BaYF5 [C2/c], Sc on Y's site, in the growth that favours it most
functional: ML-r2SCAN with HSE06 band edges
remark: further charges may be stable
defect formation energy of the 0 charge state for EF at the valence band edge: 0.19 eV

Li3TaTe4 [C2/c], interstitial Te, in the growth that favours it most
functional: ML-r2SCAN with HSE06 band edges
remark: further charges may be stable
defect formation energy of the 0 charge state for EF at the valence band edge: 1.34 eV

AgCuInGaTe4 [I-4], antisite Ga on the In sublattice (Ga_{In}), growth conditions most conducive to defect formation
functional: ML-r2SCAN+rVV10 with HSE06 band edges
remark: further charges may be stable
defect formation energy of the 0 charge state for EF at the valence band edge: 0.02 eV

Ga2Si2O7 [P2_1/c], Ti at the Si position (Ti_{Si}), growth conditions most conducive to defect formation
functional: ML-r2SCAN with HSE06 band edges
remark: further charges may be stable
defect formation energy of the 0 charge state for EF at the valence band edge: 0.82 eV

ordered CdSn0.5Si0.5P2 [I-4], Al at the Si position (Al_{Si}), growth conditions most conducive to defect formation
functional: ML-r2SCAN with HSE06 band edges
remark: further charges may be stable
defect formation energy of the 0 charge state for EF at the valence band edge: 1.11 eV

AgBi2InS5 [Cmc2_1], N at the S position (N_{S}), growth conditions most conducive to defect formation
functional: ML-r2SCAN with HSE06 band edges
remark: further charges may be stable
defect formation energy of the 0 charge state for EF at the valence band edge: 3.41 eV

Mg2ZnP2 [P3m1], Li at the Zn position (Li_{Zn}), growth conditions most conducive to defect formation
functional: ML-r2SCAN with HSE06 band edges
remark: further charges may be stable
defect formation energy of the 0 charge state for EF at the valence band edge: 1.05 eV

kesterite-type Cu2ZnGeSe4, Cu vacancy (V_{Cu}), growth conditions most conducive to defect formation
functional: ML-r2SCAN with HSE06 band edges
remark: further charges may be stable
defect formation energy of the 0 charge state for EF at the valence band edge: 0.57 eV

CsCd2AlTe4 [P3121], Te on Cs's site, in the growth that favours it most
functional: ML-r2SCAN with HSE06 band edges
remark: further charges may be stable
defect formation energy of the 0 charge state for EF at the valence band edge: 1.34 eV

AgHg2AlS4 [I-42m], Nd on Hg's site, in the growth that favours it most
functional: ML-r2SCAN with HSE06 band edges
remark: further charges may be stable
defect formation energy of the 0 charge state for EF at the valence band edge: 1.40 eV

In2TiO5 [Pnma], interstitial H, in the growth that favours it most
functional: ML-r2SCAN with HSE06 band edges
remark: further charges may be stable
defect formation energy of the 0 charge state for EF at the valence band edge: 1.60 eV

PtS2 [R-3m], interstitial H (H_{i}), growth conditions most conducive to defect formation
functional: ML-r2SCAN+rVV10 with HSE06 band edges
remark: further charges may be stable
defect formation energy of the 0 charge state for EF at the valence band edge: 1.51 eV

ordered In0.5Al0.5P [P-4m2], P vacancy (V_{P}), growth conditions most conducive to defect formation
functional: ML-r2SCAN+rVV10 with HSE06 band edges
remark: further charges may be stable
defect formation energy of the 0 charge state for EF at the valence band edge: 2.80 eV

ordered Mg0.5Hg0.5BeSe2 [I-42m], Be vacancy (V_{Be}), growth conditions most conducive to defect formation
functional: ML-r2SCAN+rVV10 with HSE06 band edges
remark: further charges may be stable
defect formation energy of the 0 charge state for EF at the valence band edge: 1.91 eV

LiCaCd3InO6 [C2], Cl at the O position (Cl_{O}), growth conditions most conducive to defect formation
functional: ML-r2SCAN with HSE06 band edges
remark: further charges may be stable
defect formation energy of the 0 charge state for EF at the valence band edge: 1.49 eV

MgSc2Se4 [Fd-3m], Al at the Mg position (Al_{Mg}), growth conditions most conducive to defect formation
functional: ML-r2SCAN with HSE06 band edges
remark: further charges may be stable
defect formation energy of the 0 charge state for EF at the valence band edge: 0.59 eV

K4MgHgP15 [R-3], antisite P on the K sublattice (P_{K}), growth conditions most conducive to defect formation
functional: ML-r2SCAN with HSE06 band edges
remark: further charges may be stable
defect formation energy of the 0 charge state for EF at the valence band edge: 1.69 eV

SrCdSiSe4 [Ama2], native Cd interstitial (Cd_{i}), growth conditions most conducive to defect formation
functional: ML-r2SCAN with HSE06 band edges
remark: further charges may be stable
defect formation energy of the 0 charge state for EF at the valence band edge: 2.32 eV

Al6WO12 [R-3], interstitial H, in the growth that favours it most
functional: ML-r2SCAN with HSE06 band edges
remark: further charges may be stable
defect formation energy of the 0 charge state for EF at the valence band edge: 1.48 eV

MgSnSb2 [I-42d], O on Sb's site, in the growth that favours it most
functional: ML-r2SCAN+rVV10 with HSE06 band edges
remark: further charges may be stable
defect formation energy of the 0 charge state for EF at the valence band edge: 3.06 eV

MgBeSn2P4 [I-4], Li at the Mg position (Li_{Mg}), growth conditions most conducive to defect formation
functional: ML-r2SCAN with HSE06 band edges
remark: further charges may be stable
defect formation energy of the 0 charge state for EF at the valence band edge: 1.42 eV

GaTaO4 [P3_121], N at the O position (N_{O}), growth conditions most conducive to defect formation
functional: ML-r2SCAN with HSE06 band edges
remark: further charges may be stable
defect formation energy of the 0 charge state for EF at the valence band edge: 3.03 eV

CuAl3P2Se2 [P-4m2], O on P's site, in the growth that favours it most
functional: ML-r2SCAN with HSE06 band edges
remark: further charges may be stable
defect formation energy of the 0 charge state for EF at the valence band edge: 3.23 eV

NaMgPO4 [P2_1/c], antisite Mg on the Na sublattice (Mg_{Na}), growth conditions most conducive to defect formation
functional: ML-r2SCAN with HSE06 band edges
remark: further charges may be stable
defect formation energy of the 0 charge state for EF at the valence band edge: 2.76 eV

CaGeAs2 [I-42d], Sb on Ge's site, in the growth that favours it most
functional: ML-r2SCAN with HSE06 band edges
remark: further charges may be stable
defect formation energy of the 0 charge state for EF at the valence band edge: 1.33 eV

ordered Ga0.2Al0.8P [Imm2], Mg at the Ga position (Mg_{Ga}), growth conditions most conducive to defect formation
functional: ML-r2SCAN with HSE06 band edges
remark: further charges may be stable
defect formation energy of the 0 charge state for EF at the valence band edge: 1.65 eV

AuAlTe2 [Ibam], Mg at the Al position (Mg_{Al}), growth conditions most conducive to defect formation
functional: ML-r2SCAN+rVV10 with HSE06 band edges
remark: further charges may be stable
defect formation energy of the 0 charge state for EF at the valence band edge: 1.26 eV

MgCd3Te4 [P-43m], interstitial H, in the growth that favours it most
functional: ML-r2SCAN+rVV10 with HSE06 band edges
remark: further charges may be stable
defect formation energy of the 0 charge state for EF at the valence band edge: 2.63 eV

CdSrSe2 [R3m], antisite Cd on the Sr sublattice (Cd_{Sr}), growth conditions most conducive to defect formation
functional: ML-r2SCAN+rVV10 with HSE06 band edges
remark: further charges may be stable
defect formation energy of the 0 charge state for EF at the valence band edge: 0.39 eV

RbCdCl3 [Pnma], Li at the Cd position (Li_{Cd}), growth conditions most conducive to defect formation
functional: ML-r2SCAN+rVV10 with HSE06 band edges
remark: further charges may be stable
defect formation energy of the 0 charge state for EF at the valence band edge: 1.60 eV

Ca4Te3O [Pmm2], interstitial O, in the growth that favours it most
functional: ML-r2SCAN+rVV10 with HSE06 band edges
remark: further charges may be stable
defect formation energy of the 0 charge state for EF at the valence band edge: 1.59 eV

HgBeO2 [I-42d], Sb at the O position (Sb_{O}), growth conditions most conducive to defect formation
functional: ML-r2SCAN+rVV10 with HSE06 band edges
remark: further charges may be stable
defect formation energy of the 0 charge state for EF at the valence band edge: 5.48 eV